ML-DFT-r2SCAN predicts that a-Nb₀.₇₃Ti₀.₁₇Ga₀.₁O₂.₃₁₅ (remark: a learned potential made the glass) has a static dielectric constant of 22.9.
ML-DFT-r2SCAN predicts that amorphous As10Se43Te47 (remark: a learned potential made the glass) has a static dielectric constant of 23.7.
ML-DFT-r2SCAN predicts that a-Zr₀.₅₆Ta₀.₂₅Al₀.₁₉O₂.₀₃ (remark: a learned potential made the glass) has a static dielectric constant of 19.7.
ML-DFT-r2SCAN predicts that a-Ge₂₆S₂₃Se₅₁ (remark: a learned potential made the glass) has a static dielectric constant of 6.83.
ML-DFT-r2SCAN gives a-N₄₃Y₅₇ (ρ = 2.714 g/cm³) (remark: a learned potential made the glass) a static dielectric constant of 16.7.
ML-DFT-r2SCAN predicts that Ge₁₅In₇₆Sn₉ amorphous alloy (remark: a learned potential made the glass) has a static dielectric constant of 26.0.
ML-DFT-r2SCAN gives a-Ba₀.₄₄Al₀.₂₈Ca₀.₁₆Zn₀.₁₂O₁.₁₄ (remark: a learned potential made the glass) a static dielectric constant of 13.7.
ML-DFT-r2SCAN predicts that a-Si₀.₆₅Ba₀.₁₅Al₀.₁₁Mg₀.₀₉O₁.₇₀₅ (remark: a learned potential made the glass) has a static dielectric constant of 6.57.